Q: What does ML-r2SCAN give for K3B3O5(OH)2 (P-421m) (remark: without LO-TO splitting)?
A: The highest Γ-point phonon frequency is 3268 cm^-1.

Task: estimate the ML-r2SCAN result for BaPd2InSb (P4/nmm).
Answer: plasma frequency ωp 4.2 eV